ML-DFT (r2SCAN) gives the (20-1) surface of MgGa12H4C4O21 (C2/c) (from the bulk band edges) a valence band maximum below the vacuum level of 7.12 eV. ML-DFT (r2SCAN) predicts that Li₆Ta₂O₇ (P-1, no. 2) has a hole mass of 1.38 mₑ. ML-r²SCAN+rVV10 predicts that P63/mmc MoSe2(0001) on P212121 KAs(010) (remark: this method failed a lab check) has a work of separation of 0.34 J m-2. an ML model of the study of a defect (r²SCAN, against HSE06's band edges, with one trapped carrier's self-interaction removed) gives Yb on La's site in LaMo2SbO9 (C2/c) (remark: further charges may be stable) a defect formation energy for a midgap Fermi level, minimized over the allowed atomic chemical potentials of 0.41 eV. ML-DFT (r2SCAN) predicts that Vac_N× in Hf₄₅Ti₂Bi₅N₂₅ (R3m, no. 160) (N-rich chemical potentials) has an E_form of 3.04 eV. ML-DFT (r2SCAN) predicts that crystalline MoW on amorphous HfO2 (remark: a learned potential made the glass) has an unrelaxed work of separation of 2.62 J m-2. ML-DFT (r2SCAN) gives Ti₄SiP₃ (P-6m2, no. 187) a G-modulus of 85 GPa. ML-DFT (r2SCAN) predicts that the (01-12) surface of Y3Fe8Co (R-3m) has a specific surface energy of 1.83 J m-2. ML-DFT (r2SCAN) gives the (01-13) surface of Au3Cu4Al2 (P-3m1) a WF of 4.83 eV. an ML model of a dielectric-dependent hybrid with spin–orbit coupling predicts that the LaScO₃/SrSnO₃ heterojunction grown on K₀.₅Ag₀.₅NbO₃(001) (remark: this method failed a lab check) has a conduction band offset ΔEc (positive if lower in LaScO₃) of -2.45 eV. ML-DFT (r2SCAN) gives La8Mg2In (C2/m) a G-modulus of 14.3 GPa. ML-r²SCAN+rVV10 predicts that amorphous Si51Al34Co15 oxide (remark: a learned potential made the glass) has a Young's modulus (Y) of 83 GPa. ML-r²SCAN+rVV10 with HSE06 band edges predicts that the cubic TmMg(110)/tetragonal ZrSiO₄(110) interface (remark: this method failed a lab check; 4f levels left out) has a Schottky barrier to the conduction band of 1.20 eV. ML-HSE06 with spin–orbit coupling gives the In₀.₁₂₅Ga₀.₈₇₅As/Al₀.₄₃₇₅Ga₀.₅₆₂₅As₀.₅₆₂₅P₀.₄₃₇₅ heterojunction grown on GaAs(001) (remark: this method failed a lab check) a valence band offset ΔEv (positive if lower in Al₀.₄₃₇₅Ga₀.₅₆₂₅As₀.₅₆₂₅P₀.₄₃₇₅) of 0.45 eV. ML-DFT (r2SCAN) gives MgTa₅Au₆ (Immm, no. 71) a formation energy per atom of -0.15 eV/atom. ML-r²SCAN+rVV10 with HSE06 band edges gives F_Te in Ge₈Te₇Se (R3m, no. 160) (Δμ at the growth limit of lowest defect ΔHf) (remark: further charges may be stable) a formation energy (EF = Eg/2) of 1.56 eV.